Calculated results with some random noise added

approximate HSE predicts that a Mg atom occupying a Hf lattice site paired with Li at an interstitial site (Mg(Hf)–Li(i)) in monoclinic HfO2 (remark: the host may rearrange around Mg_Hf–Li_i(+1)) has a binding energy for Mg(Hf) (q = 0) + Li(i) (q = +1) ⇌ (Mg(Hf)-Li(i)) (q = +1) (positive means attraction) of 0.28 eV.
approximate HSE predicts that a Ga atom occupying a Mg lattice site paired with a N atom occupying an O lattice site (Ga(Mg)–N(O)) in rock-salt MgO (remark: Ga_Mg–N_O(+4) may not be converged) has a transition level (2+/4+) below Ec of 6.54 eV.
approximate r²SCAN predicts that Ge diffusing interstitially in wurtzite GaN (+2 charge state) has a 2D migration barrier in the (0 0 1) plane of 0.85 eV.
approximate HSE gives a Ge atom occupying an Al lattice site paired with interstitial O (Ge(Al)–O(i)) in alpha-Al2O3 a double donor level (1+/2+) below Ec of 7.23 eV.
approximate HSE predicts that Si on Ga's site next to interstitial H in zinc-blende GaP (F-43m) has a binding energy for EF = Ev + Eg/2 (positive means attraction) of 1 eV.
approximate HSE predicts that a B-vacancy complex (B(C)–v(C)) in diamond (C) has a binding energy for B(C) (q = -1) + v(C) (q = +1) ⇌ (B(C)-v(C)) (q = 0) (positive means attraction) of 2.44 eV.
approximate HSE gives a C atom occupying a N lattice site paired with antisite Si on the N sublattice (C(N)–Si(N)) in β-N4Si3 (P63/m, no. 176) a transition level (2-/0) above Ev of 4.13 eV.
approximate HSE predicts that a Cl atom occupying an O lattice site paired with a missing O atom (Cl(O)–v(O)) in monoclinic O2Zr (P21/c, no. 14) has a binding energy for Cl(O) (q = 0) + v(O) (q = -1) ⇌ (Cl(O)-v(O)) (q = -1) (positive means attraction) of 0.3 eV.
approximate HSE gives a substitutional Si atom paired with F at an interstitial site (Si(Ge)–F(i)) in diamond-cubic Ge (Fd-3m, no. 227) a binding energy for n-type limit, EF = Ec (positive means attraction) of 0.55 eV.
approximate HSE predicts that a Hf atom occupying an Al lattice site paired with a missing Al atom (Hf(Al)–v(Al)) in wurtzite AlN (P63mc, no. 186) has a donor level (0/1+) above Ev of 0.95 eV.
approximate r²SCAN gives Al diffusing interstitially in zinc-blende BN (+1 charge state) (remark: At the highest saddle the closed shell isn't the lowest electronic state) an E_mig for 3D diffusion of 4.72 eV.
approximate HSE predicts that a Sc atom occupying a Si lattice site paired with a vanadium atom occupying a Si lattice site in 4H-CSi has a binding energy for Sc(Si) (q = -1) + vanadium(Si) (q = -1) ⇌ (Sc(Si)-vanadium(Si)) (q = -2) (positive means attraction) of -0.41 eV.
approximate HSE gives C at an interstitial site paired with N at an interstitial site (C(i)–N(i)) in Si-I (remark: at or just beyond a band edge in HSE06) a donor level (0/1+) above Ev of 0.15 eV.
approximate HSE predicts that Br migration by the interstitial mechanism in GeO2 (P3121) (α-quartz, charge +1) has an energy barrier for migration along [0 0 1] of 0.64 eV.
approximate r²SCAN gives Mo diffusing interstitially in zinc-blende TeZn (neutral) (remark: The search reached its limit of time before it had tried every likely hop, so a lower path is likelier than usual; At the highest saddle the closed shell isn't the lowest electronic state; If the spin changes on the way, to 4 unpaired electrons, the barrier in r2SCAN could be as low as 0.58 eV; If the spin changes on the way, to 4 unpaired electrons, the barrier in HSE06 could be as low as 0.59 eV; If the spin changes on the way, to 2 unpaired electrons, the barrier in r2SCAN in the smaller cell could be as low as 1.16 eV) an E_mig for 3D diffusion of 1.93 eV.
approximate HSE gives Mg diffusing interstitially in zircon-type O4SiZr (+2 charge state) an energy barrier for migration along [0 0 1] of 0.13 eV.